Estimated by a model fitted to DFT

crystal & space group & system & theory & remark & result \\
\hline
Ge (germanium) & - & Cu-vacancy pair (Cu$_\text{i}$–Vac$_\text{Ge}$) & ML-estimated HSE & shallow levels aren't counted & ε(-1/-2) − E$_{v}$ 0.39 eV \\
ferroelectric orthorhombic hafnium oxide & - & W-Ta pair (W$_\text{Hf}$–Ta$_\text{Hf}$) & ML-predicted HSE & shallow levels aren't counted & ε(-3/-4) − E$_{v}$ 5.45 eV \\
CaF2 & Fm-3m & Pt migration by the interstitial mechanism, fluorite-type, charge +2 & ML-predicted r²SCAN & - & migration barrier 2.25 eV \\
AlN (aluminum nitride) & - & Na-N pair (Na$_\text{i}$–N$_\text{i}$) & estimated HSE & - & complex binding energy (energy cost of separating the pair) for N$_\text{i}^{+1}$ + Na$_\text{i}^{+1}$ -> (N$_\text{i}$-Na$_\text{i}$)$^{+2}$ -0.47 eV \\
Cu$_{2}$O (cuprous oxide) & Pn$\bar{3}$m, #224 & Li-Zr pair (Li$_\text{i}$–Zr$_\text{Cu}$) & ML-HSE & - & complex binding energy (energy cost of separating the pair) for Fermi level in the middle of the gap -0.42 eV \\
bixbyite indium oxide & - & Cd-Be pair (Cd$_\text{In}$–Be$_\text{In}$) & ML-HSE & - & complex binding energy (energy cost of separating the pair) for Be$_\text{In}^{0}$ + Cd$_\text{In}^{-1}$ -> (Be$_\text{In}$-Cd$_\text{In}$)$^{-1}$ 0.32 eV \\
wurtzite beryllium oxide & - & Co-Cl pair (Co$_\text{i}$–Cl$_\text{O}$) & ML-HSE & shallow levels aren't counted & E$_{c}$ − ε(0/-2) 1.26 eV \\
tetragonal rutile tin dioxide & - & Na-Sb pair (Na$_\text{i}$–Sb$_\text{Sn}$) & ML-HSE & - & complex binding energy (energy cost of separating the pair) for Sb$_\text{Sn}^{+1}$ + Na$_\text{i}^{+1}$ -> (Sb$_\text{Sn}$-Na$_\text{i}$)$^{+2}$ -0.36 eV \\
2H-tungsten disulfide & - & P-Ga pair (P$_\text{S}$–Ga$_\text{W}$) & ML-predicted HSE & - & complex binding energy (energy cost of separating the pair) for Ga$_\text{W}^{-2}$ + P$_\text{S}^{-1}$ -> (Ga$_\text{W}$-P$_\text{S}$)$^{-3}$ -0.83 eV \\
corundum (alumina) & - & Sn-Mg pair (Sn$_\text{Al}$–Mg$_\text{Al}$) & ML-predicted HSE & - & complex binding energy (energy cost of separating the pair) for Mg$_\text{Al}^{-1}$ + Sn$_\text{Al}^{+1}$ -> (Mg$_\text{Al}$-Sn$_\text{Al}$)$^{0}$ 0.57 eV \\
tetragonal strontium titanate & I4/mcm, #140 & Li-C pair (Li$_\text{i}$–C$_\text{Ti}$) & ML-predicted HSE & - & complex binding energy (energy cost of separating the pair) for C$_\text{Ti}^{0}$ + Li$_\text{i}^{+1}$ -> (C$_\text{Ti}$-Li$_\text{i}$)$^{+1}$ 0.57 eV \\
4H-silicon carbide & - & migration of the He interstitial, +2 charge state & surrogate HSE & - & migration barrier 2.05 eV \\
alpha-quartz silica & - & Sb-Hf pair (Sb$_\text{Si}$–Hf$_\text{Si}$) & surrogate HSE & - & complex binding energy (energy cost of separating the pair) for Hf$_\text{Si}^{0}$ + Sb$_\text{Si}^{-1}$ -> (Hf$_\text{Si}$-Sb$_\text{Si}$)$^{-1}$ 0.54 eV \\
GaN (gallium nitride) & - & F-Sn pair (F$_\text{i}$–Sn$_\text{Ga}$) & ML-estimated HSE & - & complex binding energy (energy cost of separating the pair) for Sn$_\text{Ga}^{+1}$ + F$_\text{i}^{+1}$ -> (Sn$_\text{Ga}$-F$_\text{i}$)$^{+2}$ -0.59 eV \\
monoclinic gallium oxide & - & Na-Na pair (Na$_\text{i}$–Na$_\text{i}$) & ML-estimated HSE & - & complex binding energy (energy cost of separating the pair) for neutral pair from neutral constituents -0.21 eV \\
tetragonal germanium dioxide & - & Cr-O pair (Cr$_\text{i}$–O$_\text{Ge}$) & surrogate HSE & shallow levels aren't counted & ε(0/-1) − E$_{v}$ 3.41 eV \\
HfZrO$_{4}$ (HZO) & Pc, #7 & K-Sc pair (K$_\text{i}$–Sc$_\text{Zr}$), ordered alloy & ML-predicted HSE & - & complex binding energy (energy cost of separating the pair) for Sc$_\text{Zr}^{0}$ + K$_\text{i}^{+1}$ -> (Sc$_\text{Zr}$-K$_\text{i}$)$^{+1}$ 0.26 eV \\
InGaZnO$_{4}$ (IGZO) & P2/m, #10 & Hf-Hf pair (Hf$_\text{Zn}$–Hf$_\text{Zn}$), ordered alloy & ML-predicted HSE & - & complex binding energy (energy cost of separating the pair) for Hf$_\text{Zn}^{+2}$ + Hf$_\text{Zn}^{+2}$ -> (Hf$_\text{Zn}$-Hf$_\text{Zn}$)$^{+4}$ -0.91 eV \\
GaAs (gallium arsenide) & - & migration of the Co interstitial, +2 charge state & surrogate r²SCAN & - & migration barrier 0.48 eV \\
anatase TiO2 & I41/amd & vacancy of Ti next to interstitial Cu & surrogate HSE & - & complex binding energy (energy cost of separating the pair) for Vac$_\text{Ti}^{-1}$ + Cu$_\text{i}^{+2}$ -> (Vac$_\text{Ti}$-Cu$_\text{i}$)$^{+1}$ 1.69 eV \\
tetragonal zirconia & - & migration of the Cu interstitial, neutral & ML-predicted HSE & - & migration barrier 1.47 eV \\
zinc-blende GaP & F-43m & I on P's site next to interstitial Cr & estimated HSE & shallow levels aren't counted & E$_{c}$ − ε(+2/+1) 0.75 eV \\
Si (silicon) & - & Sb-Ag pair (Sb$_\text{Si}$–Ag$_\text{Si}$) & surrogate HSE & shallow levels aren't counted & E$_{c}$ − ε(+1/0) 0.79 eV \\
ceria (CeO$_{2}$) & Fm$\bar{3}$m, #225 & complex of an interstitial vanadium atom and a Cd-for-Ce substitution & ML-estimated HSE & - & complex binding energy (energy cost of separating the pair) for Cd$_\text{Ce}^{-2}$ + vanadium$_\text{i}^{+3}$ -> (Cd$_\text{Ce}$-vanadium$_\text{i}$)$^{+1}$ 1.9 eV \\